Rough figures, taken from calculations and perturbed at random.

We report the approximate r²SCAN+rVV10 with HSE06 band edges conduction band offset Ec(film) − Ec(substrate) for Fd-3m C(111) on R-3 BaSnF6(11-20) as 1.90 eV.
Within the approximate r²SCAN+rVV10 with HSE06 band edges approximation, the conduction band offset Ec(film) − Ec(substrate) for the cubic GeTe(100)/tetragonal AgLaOS(001) interface takes the value about -1.57 eV.
We consider the rhombohedral BaSiF6(11-20)/InSe(0001) [P6_3/mmc] interface, for which the approximate r²SCAN+rVV10 with HSE06 band edges conduction band offset Ec(film) − Ec(substrate) is about 4.9 eV.
We report the approximate r²SCAN+rVV10 with HSE06 band edges conduction band offset Ec(film) − Ec(substrate) for the hexagonal WS2(0001)/tetragonal SnO2(101) interface as about 1.2 eV.
At the approximate r²SCAN+rVV10 with HSE06 band edges level, the conduction band offset Ec(film) − Ec(substrate) for P4/nmm PrSF(001) on I4/mcm SrS2(112) (remark: 4f levels left out) is -1.9 eV.
With exchange and correlation described by approximate r²SCAN+rVV10 with HSE06 band edges, the conduction band offset Ec(film) − Ec(substrate) for the orthorhombic YF3(010)/cubic SiC2N4(100) interface is 1.0 eV.
The approximate r²SCAN+rVV10 with HSE06 band edges prediction for the conduction band offset Ec(film) − Ec(substrate) of the monoclinic SrBi2O4(100)/rhombohedral KYS2(10-14) interface is 0.19 eV.
For the rock-salt NiO(100)/cubic Si(100) interface, the approximate r²SCAN+rVV10 with HSE06 band edges conduction band offset Ec(film) − Ec(substrate) is about 1.67 eV.
